Wherever a method is named below, the value is a machine-learned estimate of what it would give, not a calculation or measurement. Some random noise has been added.

The predicted work of separation after relaxation for W(110) on SiO2(101) (α-cristobalite type) with 4.9 magnesium atoms per square nanometre between them (remark: not checked against measurements), using surrogate DFT-r2SCAN, is 0.1 J/m2.
For La replacing Mg complexed with Sb replacing O in MgO, the binding energy (positive if they attract) (between neutral defects) expected from surrogate DFT-HSE06 is 4.14 eV.
The entry for W_{Zr}-Cu_{Zr} in zirconium silicate (I41/amd) records the surrogate DFT-HSE06 association energy (positive = bound) for neutral defects as about 3.22 eV.
The segregation energy (dopant energy at the best interface site minus that inside the semiconductor) obtained with surrogate DFT-r2SCAN for aluminum on a host lattice site at the interface between Bi and Ge(001) (remark: an idealized interface) is -0.35 eV.
The table lists the surrogate DFT-r2SCAN interface segregation energy for germanium at a site normally held by Si in the interfacial region of SixGe1−xO2 (x = 0.9)/Si(001) (remark: an idealized interface; a learned potential made the glass) as 0.1 eV.
If you need the interface segregation energy (lowest-energy interface site minus semiconductor bulk site) for the Hf3Si2/Si(111) heterointerface hosting magnesium on a host lattice site (remark: an idealized interface), surrogate DFT-r2SCAN gives -2.5 eV.
The surrogate DFT-HSE06 data give the binding energy (positive if they attract) (between neutral defects) for Ni on Ge's site next to Pt on Ge's site in zinc-blende SiGe (F-43m, an ordered alloy) as about -0.1 eV.
This section concerns a dopant-vacancy complex of composition Al2SV in elemental silicon-I, whose total neutral-cluster binding energy in surrogate DFT-HSE06 is 5.3 eV.
For the binding energy of the complex (neutral pair from neutral constituents, positive = bound) of the F-Ru pair (F(Si)–Ru(i)) in zinc-blende SiGe (ordered alloy), surrogate DFT-HSE06 yields 2.4 eV.
In surrogate DFT-r2SCAN, the interfacial segregation energy (energy at the preferred interface site, taking the semiconductor interior as zero) associated with the titanium interstitial at the junction of Nb3Ge and Si(111) (remark: an idealized interface) is -2.8 eV.
For reference, the surrogate DFT-HSE06 binding energy of the complex for neutral defects (positive means attraction) for a nearest-neighbor V_O–S_i pair in tetragonal HfSiO4 (I41/amd) is 8.29 eV.
For boron substituting for Si at an interface site in the Ta0.9Nb0.1O2.5/Si(001) stack (remark: an idealized interface; a learned potential made the glass), we find the surrogate DFT-r2SCAN segregation energy per dopant atom to be -0.31 eV.
Q: What is the surrogate DFT-HSE06 complex binding energy (neutral pair from neutral constituents, positive = bound) for the Al(Mg)–O(i) complex in B1 magnesium oxide? A: about 4.0 eV.
Checked the surrogate DFT-HSE06 interstitial-to-cluster binding energy for the defect in diamond-cubic Ge made by adding the Pt_i defect to a vacancy with one Ga on neighbouring lattice sites (remark: all defects neutral) and got 4.1 eV.
Surrogate r2SCAN+rVV10 predicts the relaxed separation work for Ti(0001) on orthorhombic perovskite-type LaScO3(010) with 13.2 atoms of oxygen per square nanometre trapped beneath the film (remark: this method failed a lab check: a work of adhesion's change between two substrates) to be about 1.9 J/m2.
The surrogate DFT-HSE06 result for the association energy (positive means attraction) for neutral defects of Sb on O's site next to vanadium on Si's site in Si2N2O (Cmc21) is about 3.89 eV.
Turning to 1L MoS2 containing calcium occupying one Mo site and substitutional antimony on the S site as nearest neighbours, the surrogate DFT-HSE06 binding energy (drop in energy from two distant neutral defects to one neutral pair) amounts to 0.6 eV.
The E_b (neutral pair from neutral constituents, energy cost of separating the pair) that surrogate DFT-HSE06 assigns to the silver–phosphorus complex (Ag_{Zr}–P_{Hf}) in HfO₄Zr (Pc, ordered alloy structure) is 4.6 eV.
